Crystal	Symmetry	System	Method	Remark	Result
amorphous Al42Zr36Bi22 oxide	-	-	ML-r²SCAN+rVV10	a learned potential made the glass	gravimetric density 5.6 g/cc
LuMn2CP	Cmcm	-	ML-r2SCAN meta-GGA	-	estimated band gap 0.0 eV
CaCN2	P63/mmc	(10-10) slab, from the bulk band edges	ML-r2SCAN meta-GGA	-	ionization potential (IP) 5.2 eV
AgAl2SbO6	R3	-	ML-r2SCAN meta-GGA	-	effective mass of a hole (m*h) 5 mₑ
c-BN(001) contacted by RhTe	-	-	ML-r²SCAN with HSE06 band edges	this method failed a lab check	electron Schottky barrier 3.5 eV
W alloyed with La (T = 600 K)	-	-	ML-r2SCAN meta-GGA	-	Gibbs energy of GB segregation -2.7 eV
Ti3Ni4Al2	P-3m1	(10-10) slab	ML-r2SCAN meta-GGA	-	surface energy σ 2.2 J m-2
largely disordered Ni3Zr/a-Al2O3 stack, with 7 interfacial O atoms per nm²	-	-	ML-r2SCAN meta-GGA	a learned potential made the glass; this method failed a lab check	WF_eff 4.4 eV
amorphous Sb20Ge9Se71	-	-	ML-r²SCAN+rVV10	a learned potential made the glass	per-atom formation energy -0.1 eV per atom
BiGa2O4F	P32	missing gallium atom (v_Ga), defect formation energy minimized over growth conditions	ML-r²SCAN with HSE06 band edges	further charges may be stable	ΔHf (EF = E_VBM + Eg/2) 3.0 eV
Ta alloyed with V (T = 850 K)	-	-	ML-r2SCAN meta-GGA	-	Gibbs energy of GB segregation -0.4 eV
3C-SiC(110) contacted by Ni2Si	-	-	ML-r²SCAN with HSE06 band edges	this method failed a lab check	electron Schottky barrier 0.6 eV
La2FeAlO6	R-3	missing aluminum atom (v_Al), defect formation energy minimized over growth conditions	ML-r²SCAN with HSE06 band edges	further charges may be stable	ΔHf (EF = E_VBM + Eg/2) 1.5 eV
Ni alloyed with Si (T = 600 K)	-	-	ML-r2SCAN meta-GGA	-	Gibbs energy of GB segregation -0.4 eV
InAsP (12.5% P)/Hg0.25Cd0.75S0.125Se0.875 heterojunction, coherently strained to (001)-oriented InP	-	-	ML-HSE06+SOC	this method failed a lab check	valence band step from Hg0.25Cd0.75S0.125Se0.875 to InAs0.875P0.125 0.6 eV
MnRhTaO6	P42nm	-	ML-HSE06 hybrid DFT	-	high-frequency relative permittivity 7.2